Neural-network predictions

## Mo(100) deposited on Sr₂Sn(101)
ML-r2SCAN+rVV10 with HSE06 band edges results
remark: this method failed a lab check
electron barrier: 0.15 eV

## I4/mmm Gd2BiO2(101) on P42/nmc HfO2(101), fit 3
ML-r2SCAN+rVV10 with HSE06 band edges results
remark: this method failed a lab check; 4f levels left out
electron barrier: 1.62 eV

## BaSrPrNbO6 in P-1
ML-r2SCAN+rVV10 results
formation energy: -3.35 eV per atom

## CuLaSnSeS₂ in Cmcm, (010) surface, from the bulk band edges
ML-DFT-HSE06 results
ionization potential: 5.11 eV